Estimated by a model fitted to DFT

wurtzite ZnO [P63mc], Se on O's site next to Si on O's site | ML-estimated HSE06 | binding energy of the complex for neutral pair from neutral constituents (positive = bound) 0.41 eV
ordered Hf0.5Zr0.5O2 [Pc, monoclinic], nearest-neighbor Ca(Zr)–W(Hf) pair, alloy in an ordered configuration | ML-predicted HSE06 | binding energy of the complex for EF at midgap (positive = bound) 0.93 eV
α-GaN, nearest-neighbor Si(Ga)–Ti(Ga) pair | ML-HSE06 | binding energy of the complex for EF at the VBM (positive = bound) -0.43 eV
C [Fd-3m, cubic], nearest-neighbor Ge(C)–Ni(i) pair | estimated HSE06 | binding energy of the complex for Ge(C)^0 + Ni(i)^0 ⇌ (Ge(C)-Ni(i))^0 (positive = bound) 0.24 eV
2H-WSe2, nearest-neighbor Mo(W)–Si(W) pair | surrogate HSE06 | binding energy of the complex for EF at midgap (positive = bound) -0.13 eV
beta-Ga2O3 [C2/m, monoclinic], nearest-neighbor Cu(i)–K(i) pair | ML-predicted HSE06 | binding energy of the complex for EF at the CBM (positive = bound) 0.8 eV
2H-AlN, nearest-neighbor As(N)–Na(i) pair | ML-predicted HSE06 | binding energy of the complex for As(N)^0 + Na(i)^-1 ⇌ (As(N)-Na(i))^-1 (positive = bound) 0.79 eV
Si-I, nearest-neighbor Al(Si)–Pd(Si) pair | ML-predicted HSE06 | binding energy of the complex for neutral pair from neutral constituents (positive = bound) 1.27 eV
cubic BAs, nearest-neighbor Mn(B)–Te(As) pair | ML-HSE06 | binding energy of the complex for EF at the VBM (positive = bound) 0.17 eV
ferroelectric orthorhombic HfO2, nearest-neighbor Mn(Hf)–Si(Hf) pair | ML-HSE06 | binding energy of the complex for Mn(Hf)^-1 + Si(Hf)^0 ⇌ (Mn(Hf)-Si(Hf))^-1 (positive = bound) 0.37 eV
tetragonal SrTiO3, nearest-neighbor Li(Sr)–Sr(Ti) pair | estimated HSE06 | binding energy of the complex for Li(Sr)^-1 + Sr(Ti)^+2 ⇌ (Li(Sr)-Sr(Ti))^+1 (positive = bound) 1.17 eV
4H-SiC, nearest-neighbor C(i)–Cl(i) pair | ML-predicted HSE06 | binding energy of the complex for neutral pair from neutral constituents (positive = bound) 3.08 eV
α-Al2O3 [R-3c, rhombohedral], nearest-neighbor Nb(Al)–Sn(Al) pair | surrogate HSE06 | binding energy of the complex for Nb(Al)^0 + Sn(Al)^-1 ⇌ (Nb(Al)-Sn(Al))^-1 (positive = bound) 0.78 eV
HfSiO4 [I41/amd, tetragonal], nearest-neighbor Sn(Si)–F(i) pair | ML-HSE06 | binding energy of the complex for neutral pair from neutral constituents (positive = bound) 0.51 eV
diamond-cubic Ge [Fd-3m], Te on Ge's site next to Zn on Ge's site | estimated HSE06 | binding energy of the complex for Te(Ge)^+2 + Zn(Ge)^-2 ⇌ (Te(Ge)-Zn(Ge))^0 (positive = bound) 1.45 eV
zinc-blende ZnSe [F-43m], Si on Zn's site next to interstitial N | ML-HSE06 | binding energy of the complex for neutral pair from neutral constituents (positive = bound) 2.21 eV